Surrogate-model predictions

Compound & Functional & Remark & Work of separation [J/m²] \\
\hline
PtSe$_2$(0001) (P$\bar{3}$m1)/Sc$_3$InN(110) (Pm$\bar{3}$m) & surrogate r2SCAN+rVV10 & - & 1.77 \\
Rh(111) (Fm$\bar{3}$m)/RuSi(100) (P2$_1$3) & surrogate r2SCAN+rVV10 & this method failed a lab check: work of separation & 4.49 \\
Ti$_3$Al(10$\bar{1}$0) (P6$_3$/mmc)/Ru$_2$B$_3$(10$\bar{1}$2) (P6$_3$/mmc) & surrogate r2SCAN+rVV10 & - & 6.27 \\
NiSi(001) (Pnma)/CeO$_2$(111) (Fm$\bar{3}$m) & surrogate r2SCAN+rVV10 & this method failed a lab check: work of separation & 2.05 \\
CuAl$_2$(101) (I4/mcm)/BeSiN$_2$(010) (Pna2$_1$) & surrogate r2SCAN+rVV10 & this method failed a lab check: work of separation & 2.17 \\
Cu$_3$Au(111)/TaC(110) (rock salt structure) stack & surrogate r2SCAN+rVV10 & this method has passed no lab check, and failed one on pairs that react & 3.62 \\
Pnnm Pd2B(101) on P63/mmc WSe2(0001) & surrogate r2SCAN+rVV10 & this method failed a lab check: work of separation & 0.76 \\
Mg$_3$Sb$_2$(10$\bar{1}$1) (P$\bar{3}$m1)/SnF$_3$(100) (Fm$\bar{3}$m) & surrogate r2SCAN+rVV10 & - & 0.58 \\
Ho(10$\bar{1}$1) (P6$_3$/mmc)/NbRu(101) (P4/mmm) & surrogate r2SCAN+rVV10 & - & 3.41 \\
Y$_2$O$_3$(110) (Ia$\bar{3}$)/AlSb(110) (F$\bar{4}$3m) & surrogate r2SCAN+rVV10 & - & 0.88 \\
Cmcm BaPd(010) on Pnma CaTiO3(100) & surrogate r2SCAN+rVV10 & this method failed a lab check: work of separation & 0.85 \\
Ti$_2$GaC(0001) (P6$_3$/mmc)/Ti$_2$C(111) (Fd$\bar{3}$m) & surrogate r2SCAN+rVV10 & - & 5.4 \\